Approximate values: calculated results with some random noise added.

With the approximate HSE06 hybrid DFT functional, the pairing energy (neutral defects, energy released on pairing) for a substitutional In impurity complexed with O in an interstitial position in diamond-cubic Ge (Fd-3m, #227) works out to 0.11 eV.
Entry for Pca21 HfO2(210) on P3121 AlPO4(10-10): approximate r2SCAN+rVV10 interface separation energy = about 1.74 J/m^2.
If you need the segregation energy from bulk Si for interstitial Na at the Si/Si₀.₇₅Ge₀.₂₅(001) interface (1.66×10¹⁴ atoms/cm²) (remark: the alloy is an ordered stand-in), approximate HSE06 hybrid DFT gives -0.14 eV.
In the approximate r2SCAN meta-GGA description of Ca on Zr's site next to a vacancy of O in monoclinic ZrO2 (P21/c), the lowest calculated energy vs. the NN pair (charge 0, separation 4.81 Å) is about 0.56 eV.
The approximate r2SCAN meta-GGA most negative segregation energy for the Ru host with Ga solute at T = 800 K is -0.73 eV.
